Throughout this document, values are a machine-learned model's estimates of what the named functional would produce, not calculations or measurements. Some random noise has been added.

System: a substitutional Be atom at an interface site in the platinum digermanide (CaCl2 type)/germanium(111) stack (remark: an idealized interface); functional: surrogate DFT (r2SCAN); best-site segregation energy: -0.6 eV.
For the Mg_Si substitutional defect placed at the zirconium digermanide-on-SiGe(110) interface (remark: an idealized interface), the surrogate DFT (r2SCAN) best-site segregation energy is -1.5 eV.
This section concerns an extra Nb atom between lattice sites at the interface that silicon(110) forms with rhenium (remark: an idealized interface), whose interface segregation energy in surrogate DFT (r2SCAN) is -2.4 eV.
With surrogate DFT (r2SCAN), the segregation energy (minimum dopant energy over interface sites minus its energy within the semiconductor) for an extra Ta atom between lattice sites sitting between the Er<sub>5</sub>Si<sub>3</sub> film and the silicon(100) surface (remark: an idealized interface) is -2.55 eV.
In the case of C occupying one Si site at the interface between lead (fcc) and SiGe(110) (remark: an idealized interface), the interface segregation energy (referenced to the dopant inside the semiconductor, negative if the best interface site attracts it) from surrogate DFT (r2SCAN) is -0.39 eV.
If you need the interface segregation energy (referenced to the dopant inside the semiconductor, negative if the best interface site attracts it) for a single Bi atom replacing Si at the divanadium carbide/silicon(100) interface (remark: an idealized interface), surrogate DFT (r2SCAN) gives -1.3 eV.
For a single Sn atom replacing Si at the interface between cobalt monosilicide (FeSi type) and silicon(110) (remark: an idealized interface), the interfacial dopant segregation energy at the surrogate DFT (r2SCAN) level of theory is -0.64 eV.
For reference, the surrogate DFT (r2SCAN) segregation energy (energy change on moving the dopant from inside the semiconductor to its most stable interface site) for a single Ga atom replacing Si where Ni<sub>3</sub>Ge (Cu3Au type) meets silicon(111) (remark: an idealized interface) is about -0.94 eV.
Note on interstitial Cl at an interface site in the amorphous La<sub>0.6</sub>Al<sub>0.4</sub>O<sub>1.5</sub>/germanium(100) stack (remark: an idealized interface; a learned potential made the glass): segregation energy (negative when the best interface site is more stable than a site inside the semiconductor) with surrogate DFT (r2SCAN) is -3.5 eV.
[surrogate DFT (r2SCAN)] The dopant segregation energy (best interface site relative to the semiconductor interior, negative if the interface is preferred) for interstitial Fe placed at the Gd<sub>5</sub>Si<sub>3</sub> (relaxed from COD 1533596)-on-germanium(111) interface (remark: an idealized interface) is about -3.46 eV.
Turning to the Zn_Si substitutional defect where platinum (fcc) meets silicon(111) (remark: an idealized interface), the surrogate DFT (r2SCAN) segregation energy (best interface site versus semiconductor bulk, negative values favour pile-up) amounts to -1.69 eV.
The surrogate DFT (r2SCAN) dopant segregation energy (positive if the dopant prefers the semiconductor interior to every interface site) for one Mo atom in an interstitial position in the interfacial region of lutetium monosilicide/SiGe(100) (remark: an idealized interface) is about -1.2 eV.
Modelling an interface between titanium monoselenide and silicon(100) containing substitutional Se (remark: an idealized interface) with surrogate DFT (r2SCAN), one finds that the segregation energy is about -2.37 eV.
[surrogate DFT (r2SCAN)] The dopant segregation energy for Se occupying one Si site at the interface of Y<sub>2</sub>Au (relaxed from COD 2018284) on silicon(100) (remark: an idealized interface) is -4.1 eV.
The surrogate DFT (r2SCAN) minimum segregation energy (interface minus semiconductor interior, at the most favourable site) for substitutional Ga on the Si site at an interface site in the amorphous Ta<sub>0.8</sub>B<sub>0.2</sub>O<sub>2.3</sub>/Si<sub>3</sub>Ge(001) stack (remark: an idealized interface; a learned potential made the glass) is about 0.0 eV.
